Approximate values from a learned model for real and hypothetical materials (not calculations).

PdO₂ [I4/m]; ML-r2SCAN+U and HSE06; static permittivity 9.7
Mo₇ScCa₇AsO₃₂ [I4₁/a]; ML-r2SCAN+U; static permittivity 13.2
SnW2O8 [C2/c]; ML-r2SCAN+U and HSE06; static permittivity 10.9
ZnPbTeS6 [P321]; ML-r2SCAN; static permittivity 21.8
Sr₆ScGaB₆O₁₈ [P1]; ML-r2SCAN; static permittivity 10.1
PdBi₂F₈ [C2/m]; ML-r2SCAN+rVV10 and HSE06; static permittivity 18.7
AgUVO6 [P21/c]; ML-r2SCANh; static permittivity 10.7
PdCoMgO₄ [Imma]; ML-r2SCAN+U and HSE06; static permittivity 10.0
V₂TiTlO₇ [P2₁]; ML-r2SCAN+U and HSE06; static permittivity 19.8
HgMg₂Se₃ [Cc]; ML-HSEsol; static permittivity 9.6
CsHoBeF6 [P21/m]; ML-r2SCAN; static permittivity 7.1
KZnAs [P63/mmc]; ML-r2SCAN and r2SCAN+rVV10; static permittivity 11.8
Y₆BaGe₇O₂₄ [R3c]; ML-r2SCAN; static permittivity 14.9
RbSeO [R3m]; ML-HSE06+D3; static permittivity 5.28
ZnY2GeN4 [P2/m]; ML-r2SCANh; static permittivity 41.3
MoTiHgO₆ [Pbcn]; ML-r2SCANh; static permittivity 35.9
Sb₈Se₃O₉ [P1̄]; ML-HSE06+D3; static permittivity 35.6
Cs2Co3O8 [P4bm]; ML-r2SCAN+U and HSE06; static permittivity 8.2
GaHg₂AgS₄ [I4̄2m]; ML-r2SCAN; static permittivity 16.9
CdCa₃O₄ [I4/mmm]; ML-r2SCAN; static permittivity 15.0
InEu₂SbO₇ [Imma]; ML-r2SCAN+D4; static permittivity 16.6
Sc₂TeSeO₆F₂ [P4/nmm]; ML-r2SCAN; static permittivity 10.9
FePb₂TeO₆ [P1̄]; ML-r2SCAN+U and HSE06; static permittivity 36.5
CaAc2O4 [Fd-3m]; ML-r2SCAN; static permittivity 15.9